Estimates from a network trained on simulations for known or invented materials.

MoNi–a-HfO₂ interface, interfacial oxygen 4.5 nm⁻² by ML-DFT-r2SCAN (remark: a learned potential made the glass) → ideal work of separation with unrelaxed surfaces 2.89 J/m²
crystalline NbAlN2 on amorphous HfO2 with 2 O/nm² between them by ML-DFT-r2SCAN (remark: a learned potential made the glass) → ideal work of separation with unrelaxed surfaces 4.08 J/m²
AlIr–a-ZrO₂ interface, interfacial oxygen 7 nm⁻² by ML-DFT-r2SCAN (remark: a learned potential made the glass) → ideal work of separation with unrelaxed surfaces 3.84 J/m²
crystalline PtRu–a-ZrO₂ interface by ML-DFT-r2SCAN (remark: a learned potential made the glass) → ideal work of separation with unrelaxed surfaces 1.59 J/m²
RuPt on amorphous ZrO2 by ML-DFT-r2SCAN (remark: a learned potential made the glass) → ideal work of separation with unrelaxed surfaces 1.80 J/m²
crystalline TaYN₂–a-HfO₂ interface, interfacial oxygen 7 nm⁻² by ML-DFT-r2SCAN (remark: a learned potential made the glass) → ideal work of separation with unrelaxed surfaces 4.13 J/m²
crystalline TaC–a-Al₂O₃ interface, interfacial oxygen 2 nm⁻² by ML-DFT-r2SCAN (remark: a learned potential made the glass) → ideal work of separation with unrelaxed surfaces 3.17 J/m²
W3Tl on amorphous HfO2 by ML-DFT-r2SCAN (remark: a learned potential made the glass) → ideal work of separation with unrelaxed surfaces 0.83 J/m²
largely disordered Cr₃Ru–a-HfO₂ interface, interfacial oxygen 2 nm⁻² by ML-DFT-r2SCAN (remark: a learned potential made the glass) → ideal work of separation with unrelaxed surfaces 3.02 J/m²
crystalline La₃Ru–a-HfO₂ interface by ML-DFT-r2SCAN (remark: a learned potential made the glass) → ideal work of separation with unrelaxed surfaces 3.21 J/m²
crystalline Ta₃AlC₄–a-Al₂O₃ interface, interfacial oxygen 2 nm⁻² by ML-DFT-r2SCAN (remark: a learned potential made the glass) → ideal work of separation with unrelaxed surfaces 2.78 J/m²
OsZn–a-ZrO₂ interface by ML-DFT-r2SCAN (remark: a learned potential made the glass) → ideal work of separation with unrelaxed surfaces 1.21 J/m²